About these data: all values are estimated by a machine-learned model of the named method and are neither calculated nor measured. Some random noise has been added.

For an interface holding O at 13.0 atoms per nm² between Rh(001) and IrO2(100) (rutile structure) (remark: not checked against measurements), estimated r2SCAN gives the relaxed work of separation (cost per unit area of detaching the film, with the impurity on the more favourable face) as about 1.6 J/m².
If estimated HSE06 is used for Sc at an interstitial site and Ru substituting for Si on neighbouring sites in SiGe, the resulting pairing energy (isolated neutral defects minus neutral pair, positive if bound) is 1.8 eV.
Turning to interstitial Zr added to a cluster of four Zn substituted next to a vacancy in Si (Fd-3m) (remark: all defects neutral), the estimated HSE06 binding energy of the added interstitial amounts to about 2.5 eV.
The incremental interstitial binding energy obtained with estimated HSE06 for a vacant site bordered by one Si in substitutional positions in germanium with the Li_i defect attached (remark: all defects neutral) is 1.9 eV.
The estimated r2SCAN value of the interfacial segregation energy for Au (fcc) on Ge(111) with interstitial C at the interface (remark: an idealized interface) is -1.3 eV.
System: the C_i defect directly beside one Cr atom in an interstitial position in ZnS (F-43m); functional: estimated HSE06; pair binding energy (neutral charge states, negative if unbound): about 4.57 eV.
Within estimated HSE06, the pairing energy (isolated neutral defects minus neutral pair, positive if bound) for a single Mn adatom directly beside a single Sc atom replacing W in monolayer WS2 comes to about 2.6 eV.
Estimated r2SCAN predicts the interfacial dopant segregation energy for the Ta_i defect at the MgPd/Si(111) interface (remark: an idealized interface) to be -1.5 eV.
